Estimates for ideal, clean interfaces

Formula & Theory & Remark & Result \\
\hline
cubic Mo$_3$Ga(110) deposited on hexagonal Sc$_5$Ge$_3$(10$\bar{1}$0) & ML-predicted r²SCAN+rVV10 & - & work per unit area to separate the interface into two free surfaces 4 J m⁻² \\
α-Ti$_3$AlC$_2$(0001) deposited on hexagonal Zr$_5$Al$_3$C(10$\bar{1}$0) & ML-predicted r²SCAN+rVV10 & - & work per unit area to separate the interface into two free surfaces 3.6 J m⁻² \\
tetragonal CuMnAs(001) deposited on NaCl-type TbTe(100) & ML-predicted r²SCAN+rVV10 & - & work per unit area to separate the interface into two free surfaces 1.8 J m⁻² \\
Im-3m Li(100) on Pnnm OsSb2(101) & ML-predicted r²SCAN+rVV10 & this method failed a lab check: work of separation & work per unit area to separate the interface into two free surfaces 2.1 J m⁻² \\
Pnma ScAlO3(110) on P42/mnm MnF2(101) & ML-predicted r²SCAN+rVV10 & - & work per unit area to separate the interface into two free surfaces 1.3 J m⁻² \\
tetragonal NbTe$_4$(100) deposited on cubic CaO(100) & ML-predicted r²SCAN+rVV10 & this method failed a lab check: work of separation & work per unit area to separate the interface into two free surfaces 0.4 J m⁻² \\
P63mc MoN(10-10) on Cmc21 Cs2Se3(010) & ML-predicted r²SCAN+rVV10 & this method failed a lab check: work of separation & work per unit area to separate the interface into two free surfaces 0.9 J m⁻² \\
hexagonal GaS(0001) deposited on orthorhombic RuSb$_2$(010) & ML-predicted r²SCAN+rVV10 & - & work per unit area to separate the interface into two free surfaces 0.3 J m⁻² \\
tetragonal Sn(110) deposited on hexagonal Sr(10$\bar{1}$1) & ML-predicted r²SCAN+rVV10 & - & work per unit area to separate the interface into two free surfaces 1.8 J m⁻² \\
MAX-phase Ti$_2$AlN(10$\bar{1}$0) deposited on hexagonal InGaO$_3$(0001) & ML-predicted r²SCAN+rVV10 & this method failed a lab check: work of separation & work per unit area to separate the interface into two free surfaces 2.1 J m⁻² \\
Pm-3n W(100) on P63/m Nb3Se4(10-10) & ML-predicted r²SCAN+rVV10 & - & work per unit area to separate the interface into two free surfaces 2.7 J m⁻² \\
P6/mmm NbAu2(10-11) on P213 RuSi(110) & ML-predicted r²SCAN+rVV10 & this method failed a lab check: work of separation & work per unit area to separate the interface into two free surfaces 3.4 J m⁻² \\
cubic CaS(100) deposited on β-K$_2$SO$_4$(001) & ML-predicted r²SCAN+rVV10 & - & work per unit area to separate the interface into two free surfaces 0.3 J m⁻² \\
hexagonal VB$_2$(10$\bar{1}$1) deposited on tetragonal Ta$_4$N$_5$(100) & ML-predicted r²SCAN+rVV10 & - & work per unit area to separate the interface into two free surfaces 2.5 J m⁻² \\
I4/m Ti4O5(001) on I-42m V3S(100) & ML-predicted r²SCAN+rVV10 & - & work per unit area to separate the interface into two free surfaces 2.7 J m⁻² \\
Pm-3m BaSnO3(100) on Pa-3 PtP2(100) & ML-predicted r²SCAN+rVV10 & - & work per unit area to separate the interface into two free surfaces 1.4 J m⁻² \\
Co(0001) on top of SnO2-terminated cubic perovskite-type BaSnO$_3$(001) & ML-predicted r²SCAN+rVV10 & this method failed a lab check: a work of adhesion's change between two substrates & reversible work per unit area to separate the interface into two free surfaces 2 J m⁻² \\
orthorhombic TaNi$_3$(010) deposited on NaCl-type HoAs(100) & ML-predicted r²SCAN+rVV10 & - & work per unit area to separate the interface into two free surfaces 2.7 J m⁻² \\
cubic LuMg(110) deposited on orthorhombic Rh$_2$O$_3$(100) & ML-predicted r²SCAN+rVV10 & this method failed a lab check: work of separation & work per unit area to separate the interface into two free surfaces 5 J m⁻² \\
Re(0001) on LaOBr(001) (matlockite structure) & ML-predicted r²SCAN+rVV10 & this method failed a lab check: a work of adhesion's change between two substrates & reversible work per unit area to separate the interface into two free surfaces 0.5 J m⁻² \\
Sr(111) on top of rock salt-type HfN(001) & ML-predicted r²SCAN+rVV10 & this method has passed no lab check, and failed one on pairs that react & reversible work per unit area to separate the interface into two free surfaces 1.1 J m⁻² \\
rhombohedral KDyS$_2$(0001) deposited on cubic Si(111) & ML-predicted r²SCAN+rVV10 & - & work per unit area to separate the interface into two free surfaces 0.5 J m⁻² \\
hexagonal CdS(11$\bar{2}$0) deposited on wurtzite CuI(10$\bar{1}$0) & ML-predicted r²SCAN+rVV10 & - & work per unit area to separate the interface into two free surfaces 0.3 J m⁻² \\
tetragonal MoO$_2$(100) deposited on orthorhombic SrSn(010) & ML-predicted r²SCAN+rVV10 & - & work per unit area to separate the interface into two free surfaces 1.5 J m⁻² \\